Within ML-r2SCAN+U and HSE06, CaMg2O4 (space group #11) is found to have an ion-clamped dielectric constant of 2.97.
Within ML-DFT-r2SCAN, the (100) surface of CsAlH3 (space group C2/m) is found to have a specific surface energy of 0.14 J/m2.
Within ML-DFT-r2SCAN, the (201) surface of Ni3AgZn4 (space group P4/mmm) is found to have a r²SCAN adsorption energy of H of -0.55 eV.
InNi4Yb (space group #216) was studied in ML-DFT-r2SCAN, where its plasma frequency equals 2.86 eV.
Within ML-r2SCAN+rVV10, AgAuSe2 (space group C2/m) is found to have a G of 14.9 GPa.
Within ML-DFT-HSE06, KLiZnS2 (space group Ama2) is found to have an estimated Eg of 3.80 eV.
Within ML-DFT-r2SCAN, BaLi3O12Sb4 (space group #204) is found to have an intrinsic resistivity at 300 K of 28.4 μΩ cm.
Within ML-DFT-r2SCAN, CH7N5O3 (space group P-1) is found to have an average lattice thermal conductivity κL at 300 K without isotope scattering (Boltzmann transport equation, r2SCAN) of 2.29 W m⁻¹ K⁻¹.
AlFeZr (space group #74) was studied in ML-DFT-r2SCAN, where its plasma frequency equals 3.51 eV.
a NaTaxSb1−xO3 (x = 0.5)/SrZrO3 heterostructure grown on LaIn0.5Lu0.5O3(001) was studied in an ML model of a dielectric-dependent hybrid+SOC (remark: this method failed a lab check), where its band offset CBM(SrZrO3) − CBM(NaTa0.5Sb0.5O3) equals 1.43 eV.
a (001)-oriented OSeZn2 surface (space group #92) (from the bulk band edges) was studied in ML-DFT-HSE06, where its ionization potential (IP) equals 6.18 eV.
a film of body-centered cubic Nb (100) on pyrochlore Gd2Ti2O7 (100) was studied in ML-r2SCAN+rVV10 with HSE06 band edges (remark: this method failed a lab check; 4f levels left out), where its Schottky barrier Φn equals 0.52 eV.
Within ML-r2SCAN+rVV10, BPH4 (space group Pmn21) is found to have a formation energy per atom of -0.15 eV atom⁻¹.
Within ML-DFT-r2SCAN, C7Ta12 (space group #157) is found to have a bulk modulus B0 of 280 GPa.
a (001)-oriented CaGeNNi surface (space group #129) was studied in ML-DFT-r2SCAN, where its E_vac − EF equals 2.32 eV.
Within ML-r2SCAN+rVV10 with HSE06 band edges, I4/mcm Mo2B(001) on P63/mmc Mg3BN3(10-10) (remark: this method failed a lab check) is found to have a Schottky barrier Φn of 0.75 eV.